| formula | method | remark | static dielectric constant |
|---|---|---|---|
| CaO–Al₂O₃–P₂O₅ glass (55.1 mol% CaO, 26.8 mol% Al₂O₃, 18.1 mol% P₂O₅) | ML-r²SCAN | a learned potential made the glass | 8.6 |
| amorphous Nb36La35Al29 oxide | ML-r²SCAN | a learned potential made the glass | 19.2 |
| ZnO–La₂O₃–In₂O₃ glass (82.4 mol% ZnO, 14.1 mol% La₂O₃, 3.5 mol% In₂O₃) | ML-r²SCAN | a learned potential made the glass | 16.5 |
| amorphous Sn83Ga17 oxide | ML-r²SCAN | a learned potential made the glass | 14.3 |
| Se₄₈As₃₃Ga₁₉ glass | ML-r²SCAN | a learned potential made the glass | 13.3 |
| amorphous Ti61Y39 oxide | ML-r²SCAN | a learned potential made the glass | 25.2 |
| amorphous Bi81Al19 oxide | ML-r²SCAN | a learned potential made the glass | 22.5 |
| SiO₂–Al₂O₃–MgO glass (78.9 mol% SiO₂, 14.3 mol% Al₂O₃, 6.9 mol% MgO) | ML-r²SCAN | a learned potential made the glass | 4.82 |
| TeO₂–Ta₂O₅–WO₃–Al₂O₃ glass (67.5 mol% TeO₂, 15.1 mol% Ta₂O₅, 12 mol% WO₃, 5.4 mol% Al₂O₃) | ML-r²SCAN | a learned potential made the glass | 19.1 |
| SiO₂–Bi₂O₃–SrO glass (70.3 mol% SiO₂, 21.2 mol% Bi₂O₃, 8.5 mol% SrO) | ML-r²SCAN | a learned potential made the glass | 10.4 |
| amorphous W30Sn28In23Ti19 oxide | ML-r²SCAN | a learned potential made the glass | 15.2 |
| In₀.₆₄B₀.₃₆O₁.₃₃N₀.₁₂ glass | ML-r²SCAN | a learned potential made the glass | 13.1 |
| Se₃₅W₂₇As₁₉Ga₁₉ glass | ML-r²SCAN | a learned potential made the glass | 15.3 |
| amorphous W78Al22 oxide | ML-r²SCAN | a learned potential made the glass | 8.5 |
| Se₆₁Ge₂₈Sn₁₁ glass | ML-r²SCAN | a learned potential made the glass | 15.4 |
| amorphous Sn47Zn35In18 oxide | ML-r²SCAN | a learned potential made the glass | 15.0 |